{"compound": "HgCs2C9Se9", "space_group": "P-1, no. 2", "method": "ML-r2SCAN shifted to the HSE06 gap", "long-wavelength refractive index": 2.25}
{"compound": "Li3VO8B", "space_group": "Cm, no. 8", "method": "ML-r2SCAN shifted to the HSE06 gap", "long-wavelength refractive index": 1.73}
{"compound": "Bi2Sr2NaCs", "space_group": "P4mm, no. 99", "method": "ML-r2SCAN+rVV10 shifted to the HSE06 gap", "long-wavelength refractive index": 2.73}
{"compound": "K2Sb2US6", "space_group": "C2/m", "method": "ML-r2SCAN+rVV10 shifted to the HSE06 gap", "long-wavelength refractive index": 2.46}
{"compound": "CuIn5S8", "space_group": "F-43m", "method": "ML-r2SCAN shifted to the HSE06 gap", "long-wavelength refractive index": 2.66}
{"compound": "BiRbSe2", "space_group": "R-3m, no. 166", "method": "ML-r2SCAN+rVV10 shifted to the HSE06 gap", "long-wavelength refractive index": 2.91}
{"compound": "Ag4K3CsAs8Se16", "space_group": "P21/c, no. 14", "method": "ML-r2SCAN shifted to the HSE06 gap with spin–orbit coupling", "long-wavelength refractive index": 2.80}
{"compound": "MgBeSn2P4", "space_group": "I-4", "method": "ML-r2SCAN+rVV10 shifted to the HSE06 gap", "long-wavelength refractive index": 3.00}
{"compound": "Ta2O5", "space_group": "P2/m, no. 10", "method": "ML-r2SCAN shifted to the HSE06 gap", "long-wavelength refractive index": 2.12}
{"compound": "CRu2O6", "space_group": "P3", "method": "ML-r2SCAN+U shifted to the HSE06 gap", "long-wavelength refractive index": 3.00}
{"compound": "CdK6I2Br6", "space_group": "Fm-3m, no. 225", "method": "ML-r2SCAN+rVV10 shifted to the HSE06 gap", "long-wavelength refractive index": 1.69}
{"compound": "AlAc3Te6", "space_group": "P1, no. 1", "method": "ML-r2SCAN+rVV10 shifted to the HSE06 gap", "long-wavelength refractive index": 2.75}
{"compound": "Cs2LiCr2H9", "space_group": "I-4", "method": "ML-r2SCAN shifted to the HSE06 gap", "long-wavelength refractive index": 1.75}
{"compound": "TlRhF4", "space_group": "Cmmm", "method": "ML-r2SCAN+U shifted to the HSE06 gap", "long-wavelength refractive index": 1.83}
{"compound": "BaKF3", "space_group": "P63/mmc, no. 194", "method": "ML-r2SCAN+U shifted to the HSE06 gap", "long-wavelength refractive index": 1.460}
{"compound": "Re3K2Se6", "space_group": "C2/c, no. 15", "method": "ML-r2SCAN shifted to the HSE06 gap", "long-wavelength refractive index": 2.94}